Calculated results with some random noise added

crystal  symmetry  system  method  remark  result
monoclinic ZrO2  -  Cl on O's site next to interstitial H  approximate HSE06  -  binding energy, neutral complex from neutral partners 2.06 eV
Al  -  interstitial F, fcc  approximate r2SCAN  -  energy barrier for diffusion (excluding formation) (in all three dimensions) 0.77 eV
β-Ga2O3  -  single Li atom replacing Ga next to substitutional Cl on the O site  approximate HSE06  -  +1/0 level, VBM-referenced 1.26 eV
SiC  F-43m  substitutional N on the C sublattice diffusing with a C vacancy with charge +1, 3C  approximate r2SCAN  -  long-range migration barrier (in all three dimensions) 4.14 eV
ferroelectric orthorhombic HfO2  -  C replacing an O atom  approximate HSE06  the host may rearrange around C_O(+6); C_O(+6) may not be converged; the host may rearrange around C_O(+4)  +6/+4 thermodynamic level (from VBM) 2.43 eV
wurtzite GaN  P63mc  nearest-neighbour pair of a single S atom replacing N and Be on the Ga sublattice  approximate HSE06  -  binding energy (positive if they attract) (between neutral defects) 4.04 eV
bixbyite In2O3  Ia-3  Zr-on-In substitution paired with the Mg-on-In substitution at nearest-neighbour distance  approximate HSE06  -  transition level below conduction band (+1/0) 2.22 eV
cubic Sc2O3  Ia-3  complex of F replacing an O atom and a H interstitial  approximate HSE06  -  binding energy of the 0 complex 0.63 eV
silicon  -  Ge_Si-N_Si complex  approximate HSE06  -  fixed-charge binding energy for Ge_Si(0) + N_Si(0) → Ge_Si–N_Si(0) 0.2 eV
crystalline InGaZnO4, with Ga and Zn ordered in rows  -  complex of Li replacing a Zn atom and a Si atom occupying a Ga site  approximate HSE06  -  binding energy for all-neutral constituents 2.98 eV
hexagonal La2O3  -  Sr_La-V_La complex  approximate HSE06  the host may rearrange around Sr_La–v_La(0); the host may rearrange around v_La(0)  charge-conserving binding energy for Sr_La(0) + v_La(0) → Sr_La–v_La(0) 1.43 eV
cubic diamond (C)  -  S on C's site next to Sn on C's site  approximate HSE06  -  +2/+1 charge-state transition energy above the VBM 2.12 eV
MgO  Fm-3m  substitutional Ga on the Mg site and a single Mg vacancy on neighbouring sites  approximate HSE06  -  ε(+2/+1) above the valence band maximum 0.48 eV
Hf0.5Zr0.5O2 in hafnia's polar orthorhombic form, with Hf and Zr in alternate (001) planes  -  Sr at a site normally held by Hf next to the W_Hf substitutional defect  approximate HSE06  the host may rearrange around Sr_Hf–W_Hf(+2)  pair binding energy (Sr_Hf(0) + W_Hf(+2) → Sr_Hf–W_Hf(+2)) 0.17 eV
corundum (Al2O3)  -  complex of Ge occupying one Al site and F occupying one O site at nearest-neighbour separation  approximate HSE06  -  binding energy (positive if they attract) (F_O(+1) + Ge_Al(+1) → F_O–Ge_Al(+2)) -0.45 eV
molybdenite (MoS2)  P63/mmc  nearest-neighbour configuration of one P atom in place of a host S atom and a vacant Mo site  approximate HSE06  P_S–v_Mo(-3) may not be converged; P_S–v_Mo can rearrange into a lower defect  complex binding energy for total charge -3 0.4 eV
zinc-blende GaP  -  complex of a V_Ga vacancy and the P vacancy  approximate HSE06  the host may rearrange around v_Ga–v_P(-4); v_Ga can rearrange into a lower defect; v_P can rearrange into a lower defect  binding energy (attraction positive) for v_Ga(-3) + v_P(-1) → v_Ga–v_P(-4) 0.8 eV
α-quartz SiO2  -  complex of a vacant Si site and interstitial H  approximate HSE06  v_Si–H_i(-3) may not be converged; the host may rearrange around v_Si(-2)  fixed-charge binding energy (q = -3) 5.97 eV
tetragonal SrTiO3  -  Mg on Ti's site next to Nb on Ti's site  approximate HSE06  sensitive to the host's soft mode; the perfect host can distort, which the reference lacks; the host may rearrange around Mg_Ti–Nb_Ti(+1); the host may rearrange around Mg_Ti(0)  binding energy (positive if they attract) (Mg_Ti(0) + Nb_Ti(+1) → Mg_Ti–Nb_Ti(+1)) 0.08 eV
zinc-blende CdTe  -  Te-site As with an adjacent Te vacancy in charge state +1  approximate HSE06  -  activation energy for migration (in all three dimensions) 1.71 eV
rhombohedral LiTaO3  -  interstitial Sn, q = +4  approximate HSE06  In r2SCAN the search met a form with two or more host atoms on other elements' sites, 2.0 eV under the path's top  hopping barrier for long-range diffusion (in all three dimensions) 4.04 eV
TaC  Fm-3m  Pt_Ta–V_Ta complex, rock-salt  approximate r2SCAN  The search reached its limit of time before it had tried every likely hop, so a lower path is likelier than usual; The lowest form has the vacancy as far from the guest as the definition allows, so they may repel, and be kept together only by the definition  diffusion barrier (in all three dimensions) 3.97 eV
hafnon, HfSiO4  -  nearest-neighbor pair of a H_i interstitial and Si on the Hf site  approximate HSE06  some electrons of Si_Hf–H_i(-3) may be the host's own  (-1/-3) level measured from the valence band maximum 7.16 eV
bulk 2H-WS2  -  H interstitial with charge -1  approximate HSE06  r2SCAN's barrier changed by -0.10 eV from the smaller supercell to the larger, so it may not be converged in the cell's size  hopping barrier for long-range diffusion (within the (0 0 1) plane) 0.97 eV
hexagonal BN  -  one Al atom in place of a host B atom paired with a single N vacancy at nearest-neighbour distance  approximate HSE06  Al_B–v_N(-1) has rearranged away from the named sites  pair binding energy (Al_B(0) + v_N(-1) → Al_B–v_N(-1)) 3.57 eV
fluorite CaF2  -  first-neighbour pair formed by an empty F lattice site and H at an interstitial site  approximate HSE06  the atom fills the vacancy; at or just beyond a band edge in HSE06  ε(0/-2) referenced to the valence band edge 9.62 eV
zinc-blende InP  F-43m  Se on P's site next to a vacancy of In  approximate HSE06  Se_P–v_In(+1) can rearrange into a lower defect; Se_P–v_In can rearrange into a lower defect  location of ε(+1/0) above the valence band edge -0.24 eV
GeO2  -  Mo on interstitial sites with charge +2, rutile, unpaired electrons: 2  approximate HSE06  -  migration barrier (along [0 0 1]) 1.84 eV
YF3  Pnma  Ga migration by the interstitial mechanism, orthorhombic, charge +3  approximate r2SCAN  -  long-range migration barrier (along [0 1 0]) 1.8 eV
zinc-blende ZnSe  F-43m  N atom occupying a Se site paired with a N atom occupying a Se site  approximate HSE06  -  defect-pair binding energy for N_Se(-1) + N_Se(-1) → N_Se–N_Se(-2) -0.75 eV
wurtzite AlN  -  vacancy left by a missing N atom as a nearest neighbour of the Mg-on-Al substitution  approximate HSE06  -  transition level above valence band (-1/-2) 5.18 eV
wurtzite ZnO  -  substitutional silver on the zinc sublattice next to indium on the zinc site  approximate HSE06  -  thermodynamic +1/0 level above the valence band 0.43 eV